crystal; symmetry; system; theory; remark; result
Pnma LaYO3(100) on Fd-3m MgSc2S4(110); -; -; ML-r²SCAN+rVV10 with HSE06 band edges; -; valence band offset of LaYO3 with respect to MgSc2S4 -0.97 eV
monolayer WSSe (Se side down) on PtTe2; -; -; ML-r²SCAN+rVV10; -; unrelaxed work of adhesion 0.28 J m-2
Y15Zr10Mn5Te8Se12; I4/mmm; -; ML-HSE06; -; estimated band gap 0.00 eV
Pd4SiTe5; I4/m; neutral point defect Vac_Si, under silicon-rich conditions; ML-r²SCAN+rVV10; -; defect formation enthalpy ΔHf 0.66 eV
Hf3Pd2PtGa3; P-6; -; ML-r2SCAN; -; bulk modulus B0 165 GPa
(231)-oriented AlGa4 surface; I4/m; -; ML-r2SCAN; -; work function φ 4.18 eV
Hf17S20; I-43m; -; ML-r2SCAN; -; shear modulus 63 GPa
CsMnIO6; P312; -; ML-r2SCAN; -; CBM effective mass 3.1 m_0
(010)-oriented TaNb4W3 surface; Pmna; -; ML-r2SCAN; -; work function φ 4.67 eV
Sm4V6Ge2O25; Cmcm; -; ML-DD-r²SCANH with spin-orbit coupling; 4f levels left out; estimated band gap 5.70 eV
Ca3Sc2IrO9; P-3m1; -; ML-r²SCAN, with HSE06's ε∞; -; total (electronic + ionic) dielectric constant 33.8
Zr2Mn2VCr4; I4/mmm; -; ML-r2SCAN; -; E_form 0.05 eV/atom
Hf2Ni/AlN(10-10); -; -; ML-r2SCAN; -; interface energy 1.38 J m-2
V2AlC/AlN(10-10); -; -; ML-r2SCAN; -; interface energy 2.21 J m-2
CsInNpSe3; Cmcm; -; ML-r²SCAN+rVV10; without LO-TO splitting; highest phonon wavenumber at q = 0 (without LO–TO splitting) 202 cm^-1
C9H10N4O; P-1; -; ML-r²SCAN+rVV10; -; hole effective mass 7.5 m_0
(100)-oriented SrBeO2 surface; P4/nmm; -; ML-r²SCAN+rVV10; -; surface energy σ 1.07 J m-2
Mg2GeO4(110) [Fd-3m] covered by TiC(100) [Fm-3m]; -; -; ML-r²SCAN+rVV10; this method failed a lab check; ideal work of separation 1.41 J m-2
Pmmn Cu3Al(100) on C2/m Lu2Si2O7(110); -; -; ML-r²SCAN+rVV10 with HSE06 band edges; this method failed a lab check; electron injection barrier 2.22 eV
In0.1875Ga0.8125Sb/Al0.3125Ga0.6875Sb, strained to GaSb (001); -; -; ML-HSE06 + SOC; this method failed a lab check; conduction band offset of Al0.3125Ga0.6875Sb with respect to In0.1875Ga0.8125Sb 0.36 eV
La2Zr2O7(110) [Fd-3m]/BaS(100) [Fm-3m] heterojunction; -; -; ML-r²SCAN+rVV10 with HSE06 band edges; -; valence band offset of La2Zr2O7 with respect to BaS -1.56 eV
(010)-oriented TiHfO4 surface; Cmmm; from the bulk band edges; ML-r²SCAN+U; -; ionization potential 7.58 eV
YLuTl3Bi8; P3m1; -; ML-r2SCAN; -; estimated band gap 0.00 eV
Ca7Cu8NiO16; Pmm2; -; ML-r²SCAN+U; -; bulk modulus B0 124 GPa